Surrogate-model predictions

{"compound": "Na(110) on top of PbCl2(001)", "method": "ML-estimated r²SCAN+rVV10", "remark": "this method failed a lab check: work of separation", "work of separation W_sep [J m⁻²]": 0.56}
{"compound": "P42/mnm MoO2(100) on Pm-3m Ti3AlC(100)", "method": "ML-estimated r²SCAN+rVV10", "work of separation W_sep [J m⁻²]": 2.75}
{"compound": "Na(111) on top of Nb5Ge3(101)", "method": "ML-estimated r²SCAN+rVV10", "work of separation W_sep [J m⁻²]": 1.33}
{"compound": "Ni3N(0001) on top of Co2MnSi(111)", "method": "ML-estimated r²SCAN+rVV10", "work of separation W_sep [J m⁻²]": 4.24}
{"compound": "P-421c Pd4S(001) on Fm-3m LiCl(100)", "method": "ML-estimated r²SCAN+rVV10", "remark": "this method failed a lab check: work of separation", "work of separation W_sep [J m⁻²]": 0.83}
{"compound": "Cu(100) on top of Cu3Au(110)", "method": "ML-estimated r²SCAN+rVV10", "work of separation W_sep [J m⁻²]": 3.46}
{"compound": "FeCo(110) on top of NbTe2(20-1)", "method": "ML-estimated r²SCAN+rVV10", "work of separation W_sep [J m⁻²]": 1.53}
{"compound": "LaCuOS(101) on top of MnTe(10-12)", "method": "ML-estimated r²SCAN+rVV10", "work of separation W_sep [J m⁻²]": 1.35}
{"compound": "AuSn4(110) on top of SrPd2(111)", "method": "ML-estimated r²SCAN+rVV10", "work of separation W_sep [J m⁻²]": 2.12}
{"compound": "Pd4Se(110) on top of Sb2Te(0001)", "method": "ML-estimated r²SCAN+rVV10", "work of separation W_sep [J m⁻²]": 2.13}
{"compound": "Co2AlSi2(11-20) on top of YbPd(110)", "method": "ML-estimated r²SCAN+rVV10", "work of separation W_sep [J m⁻²]": 2.86}
{"compound": "P6/mmm ZrB2(10-11) on Fm-3m Al(111)", "method": "ML-estimated r²SCAN+rVV10", "work of separation W_sep [J m⁻²]": 2.68}
{"compound": "TaB(111) on top of AcH2(111)", "method": "ML-estimated r²SCAN+rVV10", "work of separation W_sep [J m⁻²]": 2.27}
{"compound": "P-3m1 Sm2O2S(0001) on R-3m TlSbTe2(0001)", "method": "ML-estimated r²SCAN+rVV10", "work of separation W_sep [J m⁻²]": 0.24}
{"compound": "P42/mnm TiO2(100) on Fm-3m KCl(100)", "method": "ML-estimated r²SCAN+rVV10", "work of separation W_sep [J m⁻²]": 0.36}
{"compound": "SnS(100) on top of KErS2(0001)", "method": "ML-estimated r²SCAN+rVV10", "work of separation W_sep [J m⁻²]": 0.27}
{"compound": "Tc(10-10) on top of NaNO3(10-14)", "method": "ML-estimated r²SCAN+rVV10", "remark": "this method failed a lab check: work of separation", "work of separation W_sep [J m⁻²]": 0.78}
{"compound": "Fe(110) on top of AlB2-type YSi2(10-10)", "method": "ML-estimated r²SCAN+rVV10", "work of separation W_sep [J m⁻²]": 3.43}
{"compound": "HfMo2(111) on top of Hf2N2S(0001)", "method": "ML-estimated r²SCAN+rVV10", "remark": "this method failed a lab check: work of separation", "work of separation W_sep [J m⁻²]": 3.11}
{"compound": "Hf(0001) on top of HfW2(110)", "method": "ML-estimated r²SCAN+rVV10", "work of separation W_sep [J m⁻²]": 4.71}
{"compound": "CsBr(110) on top of BaZrN2(001)", "method": "ML-estimated r²SCAN+rVV10", "work of separation W_sep [J m⁻²]": 0.46}
{"compound": "NdGa2(0001) on top of RuO2(110)", "method": "ML-estimated r²SCAN+rVV10", "work of separation W_sep [J m⁻²]": 4.36}
{"compound": "TmAu(110) on top of trigonal SiO2(10-10)", "method": "ML-estimated r²SCAN+rVV10", "remark": "this method failed a lab check: work of separation", "work of separation W_sep [J m⁻²]": 3.12}
{"compound": "HgIn(01-12) on top of TiSi(110)", "method": "ML-estimated r²SCAN+rVV10", "work of separation W_sep [J m⁻²]": 1.57}
{"compound": "SrSn2As2(0001) on top of CoSi2(111)", "method": "ML-estimated r²SCAN+rVV10", "work of separation W_sep [J m⁻²]": 0.98}
{"compound": "LaH2(111) on top of SrMg2Sb2(0001)", "method": "ML-estimated r²SCAN+rVV10", "remark": "this method failed a lab check: work of separation", "work of separation W_sep [J m⁻²]": 0.97}
{"compound": "ZrN(100) on top of InTe(100)", "method": "ML-estimated r²SCAN+rVV10", "work of separation W_sep [J m⁻²]": 1.19}
{"compound": "c-BN(100) on top of Ca2ZnN2(001)", "method": "ML-estimated r²SCAN+rVV10", "work of separation W_sep [J m⁻²]": 4.99}
{"compound": "bcc W(100) on top of PrBr3(11-20)", "method": "ML-estimated r²SCAN+rVV10", "remark": "this method failed a lab check: work of separation", "work of separation W_sep [J m⁻²]": 0.84}
{"compound": "P4/mbm Nb3Si2(110) on Fd-3m Si(111)", "method": "ML-estimated r²SCAN+rVV10", "remark": "this method failed a lab check: work of separation", "work of separation W_sep [J m⁻²]": 3.4}
{"compound": "PdCoO2(01-12) on top of Ni3C(01-12)", "method": "ML-estimated r²SCAN+rVV10", "work of separation W_sep [J m⁻²]": 2.66}
{"compound": "Ba2ZnN2(001) on top of SrS2(001)", "method": "ML-estimated r²SCAN+rVV10", "work of separation W_sep [J m⁻²]": 0.69}